Estimates from a network trained on simulations for materials that may not exist (not first-principles results):

Task: estimate the ML-r2SCAN+rVV10 with HSE06 band edges result for the rhombohedral RbDyO₂(10-11)/orthorhombic PtF₄(100) interface (remark: 4f levels left out).
Answer: valence-band edge of RbDyO₂ above that of PtF₄ 0.81 eV

Task: estimate the ML-r2SCAN+rVV10 with HSE06 band edges result for Pbca HfO2(010) on I4/mmm Ba2ZnN2(101).
Answer: valence-band edge of HfO₂ above that of Ba₂ZnN₂ -3.86 eV

Task: estimate the ML-r2SCAN+rVV10 with HSE06 band edges result for the cubic BaF₂(110)/orthorhombic Ca₂Sn(001) interface, lattice match 2.
Answer: valence-band edge of BaF₂ above that of Ca₂Sn -7.20 eV

Q: What does ML-r2SCAN+rVV10 with HSE06 band edges give for the orthorhombic LaAsTe(100)/β-NaN₃(01-12) interface?
A: The valence-band edge of LaAsTe above that of NaN₃ is 3.41 eV.